Estimates only: a machine-learned model predicted what each named method would give, and no value below is a calculation or measurement. Some random noise has been added.

For reference, the estimated r²SCAN impurity-modified work of separation for W(110) on ZnO(10-10) with a sheet density of 7.0e14 H atoms per cm² trapped beneath the film (remark: not checked against measurements) is 1.07 J/m2.
The relaxed adhesion energy (work per area to split the interface, minimized over which surface keeps the impurity) that estimated r²SCAN assigns to the Pb(001)/Ta-ended TaB₂(0001) interface with Mn at a dose of 5.1e14 cm^-2 (remark: not checked against measurements) is about 2.4 J/m2.
In the case of In(101)/TaSi₂(11-21) with N at an areal density of 2.6 nm^-2 between film and substrate (remark: this method has passed no lab check, and failed one on pairs that react), the work of separation (relaxed, with the impurity staying on whichever surface gives the lower energy) from estimated r2SCAN+rVV10 is 1.60 J/m2.
In estimated r2SCAN+rVV10, the relaxed separation energy per unit area associated with the Pd(111)/SnO₂(110) junction incorporating C at an areal density of 10.9 nm^-2 (remark: this method failed a lab check: a work of adhesion's change between two substrates) is about 1.98 J/m2.
This section concerns Rh(111) on β-gallia-type Ga₂O₃(100) with 10.4 atoms/nm² of Si trapped beneath the film (remark: this method failed a lab check: a work of adhesion's change between two substrates), whose relaxed separation work in estimated r2SCAN+rVV10 is about 0.51 J/m2.
The value we adopt for the estimated r²SCAN impurity-modified work of separation of Mo₂N(100) covered first with an amount of H equivalent to 2.29 ML and then with Bi(0001) (remark: not checked against measurements) is 0.04 J/m2.
The table lists the estimated r2SCAN+rVV10 relaxed work of separation (cost per unit area of detaching the film, with the impurity on the more favourable face) for Al(111) deposited over 11.8 atoms/nm² of Al on AlF₃(01-12) (remark: this method failed a lab check: a work of adhesion's change between two substrates) as about 0.6 J/m2.
For the work of separation (relaxed, with the impurity staying on whichever surface gives the lower energy) for Rh(111) in contact with LiNbO₃(11-20) across an interface containing 8.2e14 N atoms per square centimetre (remark: not checked against measurements), the estimated r²SCAN value is 0.12 J/m2.
For the relaxed separation work for the TiN(001)/Pd₂Si(11-21) boundary decorated with 6.6e14 F atoms per square centimetre (remark: this method has passed no lab check, and failed one on pairs that react), the estimated r2SCAN+rVV10 value is 1.1 J/m2.
In this work, the interfacial work of separation (both surfaces relaxed, impurity retained by the one that binds it more strongly) for the TiN(001)/LaAlO₃(11-20) junction incorporating Mg at 1/4 monolayer coverage (remark: not checked against measurements) at the estimated r²SCAN level is 1.0 J/m2.
For a film of Rh(111) on VN(001) with Al at a coverage of 1/4 ML at the interface (remark: this method has passed no lab check, and failed one on pairs that react), the relaxed adhesion energy (work per area to split the interface, minimized over which surface keeps the impurity) at the estimated r2SCAN+rVV10 level of theory is about 2.27 J/m2.
Based on estimated r²SCAN, the film-substrate work of separation (including relaxation, with the impurity remaining on the surface where it is more stable) for a layer of Ca(001) on a substrate of B-ended ZrB₂(0001) with P at a dose of 7.7e14 cm^-2 sandwiched between them (remark: not checked against measurements) is estimated at 0.69 J/m2.
What does estimated r²SCAN give for the relaxed work of separation of Ir(111) deposited over Cl at 1.9 atoms per nm² on B-ended VB₂(0001) (remark: not checked against measurements)? 1.22 J/m2.
Method: estimated r2SCAN+rVV10; property: work of adhesion (energy per area to part the interface into relaxed surfaces, leaving the impurity where the energy is lower); structure: Ir(111) deposited over 10.8 atoms/nm² of B on B-ended TiB₂(0001) (remark: this method has passed no lab check, and failed one on pairs that react); value: about 4.4 J/m2.
The predicted relaxed adhesion energy (work per area to split the interface, minimized over which surface keeps the impurity) for Ru(0001) deposited over 8.0 atoms/nm² of F on MgO(110) (remark: this method failed a lab check: a work of adhesion's change between two substrates), using estimated r2SCAN+rVV10, is 2.5 J/m2.
In the case of Zn(0001) deposited over 11.0 Cl atoms per square nanometre on Ta₂C(01-12) (remark: this method has passed no lab check, and failed one on pairs that react), the relaxed work of separation (impurity left on the energetically preferred surface) from estimated r2SCAN+rVV10 is about 0.5 J/m2.
